According to ML-r2SCAN+U, ZnCs2TeO6 (Pnnm, orthorhombic) has an effective mass (holes) of 8.5 m₀.
According to ML-r2SCAN+rVV10, BiGa2Br5 (C2/c) has an effective mass (holes) of 1.68 m₀.
At the ML-r2SCAN+U level, InCrS2O8 (P-3m1) shows an effective mass (holes) of 4.9 m₀.
At the ML-r2SCAN+rVV10 level, ReF4 (P2/c, monoclinic) shows an effective mass (holes) of 13.5 m₀.
According to ML-r2SCAN+rVV10, BaAg2GeSeS3 (P1) has an effective mass (holes) of 0.45 m₀.
At the ML-DFT (r2SCAN) level, K2Ba3Ta2W2O15 (P-1, triclinic) shows an effective mass (holes) of 7.2 m₀.
At the ML-r2SCAN+rVV10 level, Cs2AgAmCl6 (Fm-3m) shows an effective mass (holes) of 2.00 m₀.
At the ML-DFT (r2SCAN) level, KAu(IO3)4 (C2, monoclinic) shows an effective mass (holes) of 9.3 m₀.
According to ML-r2SCAN+rVV10, NbH4GaO2(SO4)·3H2O (P2_1, monoclinic) has an effective mass (holes) of 11.2 m₀.
At the ML-r2SCAN+rVV10 level, NaTl3Ce2Se6 (I41/acd) shows an effective mass (holes) of 0.92 m₀.
According to ML-r2SCAN+rVV10, C14H10O4S2 (C2/c, monoclinic) has an effective mass (holes) of 5.0 m₀.
According to ML-r2SCAN+U+rVV10, Sr3Ti6B4O20 (P2_1/m, monoclinic) has an effective mass (holes) of 15.4 m₀.
According to ML-DFT (r2SCAN), CoScCrO4 (Imma, orthorhombic) has an effective mass (holes) of 4.1 m₀.
At the ML-r2SCAN+rVV10 level, ordered Ba0.5Sr2Ca1.5Sb2O (P2_1/c, monoclinic) shows an effective mass (holes) of 0.40 m₀.
According to ML-r2SCAN+rVV10, ordered K0.5Rb0.5PaI6 (C2/m, monoclinic) has an effective mass (holes) of 2.24 m₀.
At the ML-r2SCAN+rVV10 level, Ga2GeS (I-42d) shows an effective mass (holes) of 0.61 m₀.